crystal, symmetry, method, result
CsW19Ti30, Amm2, ML-r²SCAN, formation energy 0.0 eV per atom
Ac2Ta2O7Cl2, C2/m, ML-r²SCAN, hole mass 2.8 m_e